Machine-learning estimates, not calculations

a hexagonal MoTe2(0001)/KErS2(0001) stack was studied in ML-estimated r2SCAN+rVV10, where its W_sep equals 0.22 J/m2. Within ML-estimated r2SCAN+rVV10, a Ta2Te3(20-1)/Ti5Se4(110) stack is found to have a W_sep of 0.61 J/m2.